Learned estimates of DFT results for real and hypothetical materials

When Ag4 Al9 Ge4 La2 Mn2 [#36] is calculated with ML-r2SCAN, the bare plasma frequency ω_pl is 2.1 eV.

When vanadium at the germanium position in Ge1 S1 [#216] is calculated with an ML model of the study of a defect (r2SCAN, against HSE06's band edges) (remark: further charges may be stable), the formation energy of the defect with the Fermi level at mid-gap, under growth conditions that favour it is 1.3 eV.

When O10 P2 Sn2 Zn1 [#43] is calculated with ML-r2SCAN, the ε_inf is 3.1.

When glassy Mg0.56Zr0.32Ta0.12Ox is calculated with ML-r2SCAN+rVV10 (remark: a learned potential made the glass), the ρ is 4.9 g/cm^3.